According to ML-RPBE, the (100) surface plane of Sr<sub>4</sub>PtBi<sub>2</sub> [I-42d, No. 122] has an E<sub>ads</sub> of OH (RPBE) of -1.19 eV.
At the ML-RPBE level, the (112) surface plane of MgGaBi [Pnma, No. 62] shows an E<sub>ads</sub> of CH<sub>3</sub> (RPBE) of 0.78 eV.
At the ML-r²SCAN level, the (100) surface plane of HfPd<sub>14</sub>Cu [P4/mmm, No. 123] shows a DFT-r2SCAN H<sub>2</sub>O adsorption energy of -0.61 eV.
According to ML-BEEF-vdW, on RPBE's structures, the (010) surface plane of TaMo [Cmmm, No. 65] has an adsorption energy ΔE_N calculated with the BEEF-vdW functional of -2.03 eV.